* Be3Nb2AlZn2Co3 (I-4m2): ML-GGA-PBEsol bulk modulus 173 GPa
* non-crystalline Nb₀.₇₇Sr₀.₁₂Si₀.₁₁O₂.₂₆₅: ML-r²SCAN (remark: a learned potential made the glass) static relative permittivity 19.0